| Compound | Theory | Remark | Work of separation [J/m²] |
|---|---|---|---|
| Pt3Sn(111) on TiSi(110) (FeB structure) | ML-r2SCAN+rVV10 | this method failed a lab check | 3.21 |
| Ag(001) bonded to rock salt-structured HfC(110) | ML-r2SCAN+rVV10 | this method failed a lab check | 2.54 |
| Ta(110) bonded to orthorhombic perovskite-structured LaInO3(001) | ML-r2SCAN+rVV10 | this method failed a lab check | 3.34 |
| Ga(010) bonded to N-terminated ε-Fe2N-structured Ta2N(11−21) | ML-r2SCAN+rVV10 | this method failed a lab check | 1.77 |
| Cu3Au(111) bonded to orthorhombic perovskite-structured LaScO3(100) | ML-r2SCAN+rVV10 | this method failed a lab check | 1.12 |
| Cu3Au(111) on WO3(010) (monoclinic tungsten trioxide structure) | ML-r2SCAN+rVV10 | this method failed a lab check | 0.67 |
| Rh(001) on B-ended Ta2B(001) (CuAl2 structure) | ML-r2SCAN+rVV10 | this method failed a lab check | 5.72 |
| Au(111) bonded to FeB-structured TiSi(210) | ML-r2SCAN+rVV10 | this method failed a lab check | 2.51 |
| Ni(001) bonded to ζ-Fe2N-structured Mo2C(111) | ML-r2SCAN+rVV10 | this method failed a lab check | 4.08 |
| Ni(111) bonded to VSi-terminated A15-structured V3Si(001) | ML-r2SCAN+rVV10 | this method failed a lab check | 4.65 |
| Fe(110) bonded to rutile-structured SnO2(100) | ML-r2SCAN+rVV10 | this method failed a lab check | 2.74 |
| Cr(110) bonded to molybdenum disilicide-structured WSi2(110) | ML-r2SCAN+rVV10 | this method failed a lab check | 4.52 |
| Os(0001) bonded to ZrO2-terminated cubic perovskite-structured BaZrO3(001) | ML-r2SCAN+rVV10 | this method failed a lab check | 1.39 |
| Na(110) bonded to sinoite-structured Si2N2O(110) | ML-r2SCAN+rVV10 | this method failed a lab check | 1.45 |
| Ba(110) bonded to In2O3(110) (bixbyite type) | ML-r2SCAN+rVV10 | this method failed a lab check | 2.28 |
| Ag(111) bonded to ThH2-structured Pt2Si(100) | ML-r2SCAN+rVV10 | this method failed a lab check | 2.45 |
| Bi(0001) on NaCl(001) (rock salt structure) | ML-r2SCAN+rVV10 | this method failed a lab check | 0.21 |
| Co(0001) bonded to rhenium diboride-structured ReB2(10−10) | ML-r2SCAN+rVV10 | this method failed a lab check | 4.74 |
| Na(110) on Al2SiO5(101) (andalusite structure) | ML-r2SCAN+rVV10 | this method failed a lab check | 0.66 |
| Re(0001) bonded to orthorhombic perovskite-structured LaInO3(010) | ML-r2SCAN+rVV10 | this method failed a lab check | 2.56 |
| Sb(0001) bonded to Ca-terminated orthorhombic perovskite-structured CaZrO3(010) | ML-r2SCAN+rVV10 | this method failed a lab check | 0.37 |
| Cd(0001) bonded to scheelite-structured LiYF4(112) | ML-r2SCAN+rVV10 | this method failed a lab check | 0.31 |
| Rh(001) on La2O3(0001) (A-type sesquioxide structure) | ML-r2SCAN+rVV10 | this method failed a lab check | 1.58 |
| Cd(0001) bonded to anti-CdI2-structured Ta2C(01−12) | ML-r2SCAN+rVV10 | this method failed a lab check | 2.52 |
| CuPd(110) bonded to TaN-terminated ε-Fe2N-structured Ta2N(−12−11) | ML-r2SCAN+rVV10 | this method failed a lab check | 3.91 |
| K(110) on Pd2Si(10−11) (Fe2P structure) | ML-r2SCAN+rVV10 | this method failed a lab check | 1.25 |
| Zn(0001) bonded to fluorite-structured NiSi2(111) | ML-r2SCAN+rVV10 | this method failed a lab check | 1.45 |
| Ga(010) on ZrC(001) (rock salt structure) | ML-r2SCAN+rVV10 | this method failed a lab check | 1.98 |
| W(110) bonded to Pt-terminated delafossite-structured PtCoO2(0001) | ML-r2SCAN+rVV10 | this method failed a lab check | 6.52 |
| Ca(001) bonded to β-YF3-structured YF3(001) | ML-r2SCAN+rVV10 | this method failed a lab check | 0.90 |
| In(101) bonded to Ti-terminated aluminium diboride-structured TiB2(0001) | ML-r2SCAN+rVV10 | this method failed a lab check | 3.25 |
| Co(0001) on SrMoO4(001) (scheelite structure) | ML-r2SCAN+rVV10 | this method failed a lab check | 0.85 |